Values estimated by a neural network for materials that may not exist

| compound | symmetry | case | theory | remark | result |
|---|---|---|---|---|---|
| MnZnGa intermetallic | R3m | - | ML-r²SCAN | - | formation enthalpy -0.1 eV atom⁻¹ |
| CuSbS3 | R-3 | interstitial H (H_i), defect formation energy minimized over growth conditions | ML-r2SCAN+rVV10 with HSE06 band edges | further charges may be stable | defect formation energy with EF halfway between the VBM and CBM 0.6 eV |
| calcium tantalum oxide (Ca3Ta2O8) | R-3m | Er dopant on a Ca site (ErCa) | ML-HSE | further charges may be stable; 4f levels left out | (+1/0) CTL above the VBM 5.4 eV |
| KNaZnSiSe4 | P4/nbm | - | ML-HSE | - | high-frequency dielectric constant 4.8 |
| LaLuO3/AgTaO3 on KTaO3(001) | - | - | an ML model of a dielectric-dependent hybrid+SOC | this method failed a lab check | VBO (LaLuO3 − AgTaO3) -0.2 eV |
| Cu71Zr29 metallic glass | - | - | ML-r²SCAN | a learned potential made the glass | density ρ 8.0 g/cm3 |
| Na10Be4Si4O17 | P-43m | - | ML-r²SCAN | without LO-TO splitting | highest Γ-point phonon frequency 1071 1/cm |
| SrGa2Al4 | Cmmm | - | ML-r²SCAN | - | estimated band gap 0.0 eV |